Machine-learning estimates, not calculations

tetragonal Ni3P(110)/cubic NbC(100) stack by ML-estimated r2SCAN+rVV10 => interfacial work of separation 2.27 J/m²
tetragonal HfH2(112)/hexagonal TaSi2(10-11) stack by ML-estimated r2SCAN+rVV10 => interfacial work of separation 2.96 J/m²
cubic PaAs(100)/tetragonal RuO2(100) stack by ML-estimated r2SCAN+rVV10 => interfacial work of separation 4.3 J/m²
Fm-3m YB12(110) on Cmcm Pd3S(001) by ML-estimated r2SCAN+rVV10 => interfacial work of separation 3.18 J/m²
hexagonal PtSn(10-10)/tetragonal Sr2TiO4(001) stack by ML-estimated r2SCAN+rVV10 (remark: this method failed a lab check: work of separation) => interfacial work of separation 0.81 J/m²
Fm-3m ZrN(100) on I4/mmm Na2HgO2(110) by ML-estimated r2SCAN+rVV10 (remark: this method failed a lab check: work of separation) => interfacial work of separation 3.03 J/m²
cubic Fe4N(111)/orthorhombic BaPd(010) stack by ML-estimated r2SCAN+rVV10 => interfacial work of separation 1.68 J/m²
cubic PdSb2(100)/monoclinic Pt5Se4(001) stack by ML-estimated r2SCAN+rVV10 => interfacial work of separation 0.96 J/m²
P63/mmc Ho(0001) on P63mc GaN(10-10) by ML-estimated r2SCAN+rVV10 (remark: this method failed a lab check: work of separation) => interfacial work of separation 3.07 J/m²
cubic Ca(110)/cubic HfN(100) stack by ML-estimated r2SCAN+rVV10 => interfacial work of separation 1.09 J/m²
tetragonal TaP(001)/cubic SrSe(100) stack by ML-estimated r2SCAN+rVV10 (remark: this method failed a lab check: work of separation) => interfacial work of separation 1.37 J/m²
Pm-3m Ni3Si(100) on Cmcm CaAg(111) by ML-estimated r2SCAN+rVV10 => interfacial work of separation 2.84 J/m²
cubic LaPb3(110)/monoclinic TiS3(001) stack by ML-estimated r2SCAN+rVV10 (remark: this method failed a lab check: work of separation) => interfacial work of separation 1.16 J/m²
hexagonal NiAs(10-10)/cubic RuGe(100) stack by ML-estimated r2SCAN+rVV10 (remark: this method failed a lab check: work of separation) => interfacial work of separation 2.21 J/m²
Pa-3 FeS2(100) on P4/nmm WO3(001) by ML-estimated r2SCAN+rVV10 => interfacial work of separation 0.99 J/m²
tetragonal Co2B(110)/tetragonal AuBr(001) stack by ML-estimated r2SCAN+rVV10 (remark: this method failed a lab check: work of separation) => interfacial work of separation 0.98 J/m²
cubic VRh3(100)/cubic K2Pt(111) stack by ML-estimated r2SCAN+rVV10 (remark: this method failed a lab check: work of separation) => interfacial work of separation 1.97 J/m²
hexagonal NbB2(10-11)/cubic LaNi2(111) stack by ML-estimated r2SCAN+rVV10 => interfacial work of separation 2.86 J/m²
cubic Co(100)/rhombohedral YI3(0001) stack by ML-estimated r2SCAN+rVV10 (remark: this method failed a lab check: work of separation) => interfacial work of separation 0.43 J/m²
NiAl(110) deposited on tetragonal zirconia-structured ZrO2(101) by ML-estimated r2SCAN+rVV10 (remark: this method failed a lab check: a work of adhesion's change between two substrates) => interfacial work of separation 0.98 J/m²
P6222 NbSi2(10-10) on R-3 Y6WO12(01-12) by ML-estimated r2SCAN+rVV10 (remark: this method failed a lab check: work of separation) => interfacial work of separation 2.13 J/m²
tetragonal VNi3(112)/cubic TiRu(111) stack by ML-estimated r2SCAN+rVV10 => interfacial work of separation 4.51 J/m²
tetragonal Ni3P(110)/trigonal Ti6O(0001) stack by ML-estimated r2SCAN+rVV10 => interfacial work of separation 4.38 J/m²
CuZn(110) deposited on Mo-terminated Mo3Si(001) by ML-estimated r2SCAN+rVV10 (remark: this method has passed no lab check, and failed one on pairs that react) => interfacial work of separation 3.09 J/m²
monoclinic Cu6Sn5(110)/rhombohedral Sb(01-15) stack by ML-estimated r2SCAN+rVV10 => interfacial work of separation 1.01 J/m²
cubic YB6(110)/cubic Ni(100) stack by ML-estimated r2SCAN+rVV10 => interfacial work of separation 3.6 J/m²
trigonal Ta2N(0001)/cubic CdF2(111) stack by ML-estimated r2SCAN+rVV10 (remark: this method failed a lab check: work of separation) => interfacial work of separation 2.43 J/m²
hexagonal Pr(0001)/trigonal TiSe2(0001) stack by ML-estimated r2SCAN+rVV10 => interfacial work of separation 2.51 J/m²
cubic Co2MnAl(111)/tetragonal Ni2B(101) stack by ML-estimated r2SCAN+rVV10 => interfacial work of separation 4.57 J/m²
tetragonal W5Si3(100)/cubic BeS(100) stack by ML-estimated r2SCAN+rVV10 (remark: this method failed a lab check: work of separation) => interfacial work of separation 1.82 J/m²
cubic V3Sb(100)/cubic Ta3Al2C(100) stack by ML-estimated r2SCAN+rVV10 => interfacial work of separation 4.6 J/m²
hexagonal YSi2(11-20)/tetragonal CuAu(110) stack by ML-estimated r2SCAN+rVV10 => interfacial work of separation 2.23 J/m²